Task: estimate the ML model of a learned potential result for amorphous germanium-antimony-tellurium (46 at.% Ge, 16 at.% Sb and 38 at.% Te).
Answer: density 5.47 g/cm3

Q: What does an ML model of a learned potential give for amorphous Si64Ti19Al17 oxide?
A: The density is 2.43 g/cm3.

Task: estimate the ML model of a learned potential result for amorphous As93Sr7 oxynitride with 26% N.
Answer: density 4.05 g/cm3

Q: What does an ML model of a learned potential give for amorphous germanium-antimony-sulfur (16 at.% Ge, 4 at.% Sb and 80 at.% S)?
A: The density is 2.40 g/cm3.

Task: estimate the ML model of a learned potential result for amorphous germanium-arsenic-selenium (31 at.% Ge, 29 at.% As and 40 at.% Se).
Answer: density 4.48 g/cm3

Q: What does an ML model of a learned potential give for amorphous As14Se41S45?
A: The density is 3.20 g/cm3.

Task: estimate the ML model of a learned potential result for amorphous Ta-doped SiO2 (21 cation % Ta).
Answer: density 3.22 g/cm3

Q: What does an ML model of a learned potential give for a-Sc26.4Ta10.8O55.3N7.5?
A: The density is 5.30 g/cm3.

Q: What does an ML model of a learned potential give for a-Si33.3Sr5.4O39.8N21.4?
A: The density is 2.89 g/cm3.

Task: estimate the ML model of a learned potential result for a-Al-Mg-Si-O (cation ratio Al:Mg:Si = 46:39:15).
Answer: density 2.79 g/cm3

Q: What does an ML model of a learned potential give for a-Si17.2Sr12.5Al9.9Sc3.4O37.7N19.4?
A: The density is 3.44 g/cm3.

Task: estimate the ML model of a learned potential result for amorphous La47As44Y9 oxide.
Answer: density 5.15 g/cm3

Q: What does an ML model of a learned potential give for amorphous Si40Al31Mg21La8 oxide?
A: The density is 2.97 g/cm3.

Q: What does an ML model of a learned potential give for amorphous germanium-silicon-selenium (13 at.% Ge, 31 at.% Si and 56 at.% Se)?
A: The density is 3.47 g/cm3.

Task: estimate the ML model of a learned potential result for amorphous Sb71Sc29 oxide.
Answer: density 4.31 g/cm3

Task: estimate the ML model of a learned potential result for amorphous gallium-arsenic-selenium (7 at.% Ga, 74 at.% As and 19 at.% Se).
Answer: density 4.61 g/cm3